# Values estimated by a neural network

Calculations on the (301) surface plane of Cd₃HgTe₄ (I4̄2m) (from the bulk band edges) with ML-HSE06 yield a valence band maximum below the vacuum level of 5.61 eV.

With ML-r²SCAN+rVV10 with HSE06 band edges, we obtain for a film of tetragonal Bi₂OS₂(001) on hexagonal Li₃As(0001) a valence band offset of Bi₂OS₂ with respect to Li₃As of -1.12 eV.